# Predictions of a model fitted to DFT for possibly hypothetical materials

compound, space group, system, method, E_vac − E_CBM [eV]
ordered Cd0.8Mg0.2Te (132), "I-4, #82", from the bulk band edges, ML-r²SCAN+rVV10, 4.13
Sc1 Se3 Si1 (0001), "R-3, #148", from the bulk band edges, ML-HSE, 4.61
AgGaTe2, I-42d, "(102) surface, from the bulk band edges", ML-HSE, 4.11
Ba1 Ge2 Mg1 O6 (0001), "R-3, #148", from the bulk band edges, ML-HSE, -0.74
gallium monoxide (110), "I4/mmm, #139", from the bulk band edges, ML-r²SCAN, 3.38
SrLa2O4, Pnma, "(121) surface, from the bulk band edges", ML-r²SCAN, 1.04
Be1 S4 Sc2 (111), "Fd-3m, #227", from the bulk band edges, ML-r²SCAN, 4.19
F12 Sr2 Th1 Zr1 (111), "P21/m, #11", from the bulk band edges, ML-HSE, 2.11